# A fitted model's guesses for known or invented materials

## amorphous Ba68Al18Y14 oxynitride with 5% N
ML-r2SCAN with HSE06's shift results
remark: a learned potential made the glass; this method failed a lab check
predicted Tauc gap: 3.4 eV

## 1L-BiOBr/ZrTe2
ML-r2SCAN+rVV10 with HSE06 band edges results
remark: this method failed a lab check
electron barrier: 0.1 eV

## AlAs1−xPx (x = 0.0625)/AlxGa1−xP (x = 0.3125) interface, pseudomorphic on GaAs0.75P0.25(110)
ML-HSE06 with spin–orbit coupling results
remark: this method failed a lab check
hole barrier from the first layer into the second: 0.0 eV

## cubic Bi4Si3O12(100) with a cubic Mg3NF3(100) overlayer
ML-r2SCAN+rVV10 results
remark: this method failed a lab check
work of separation: 1.0 J/m²